Estimates, from a fitted model

ML-estimated hardness H [GPa]
CuMgC2O6 is 5.7
ZrCu5Ga2 is 4.98
WSe1.9S0.1 is 4.31
Sr0.2Ca0.8F2 is 1.90
CeSiPd3 is 4.76
Ba2K3NF4 is 1.96
GaNaS2 is 1.71
SiIrSe is 10.6